Learned estimates of DFT results for possibly hypothetical materials (not first-principles results).

With ML-DFT-HSE06, we obtain for tetragonal Na₃Lu₃MoO₈ [P4₁2₁2, no. 92] an estimated bandgap energy of 2.03 eV.